Estimates from a network trained on simulations for materials that may not exist

- Fr3Cs3AtBrO2 in P-1, No. 2: ML-r2SCAN+rVV10 valence-band hole effective mass 4.6 m_e
- Na2CuF4 in P21/c: ML-DFT-r2SCAN valence-band hole effective mass 23.4 m_e
- LiInB6H22N2 in P1, No. 1: ML-r2SCAN+rVV10 valence-band hole effective mass 4.5 m_e
- CeHICl in P-1, No. 2: ML-r2SCAN+rVV10 valence-band hole effective mass 32 m_e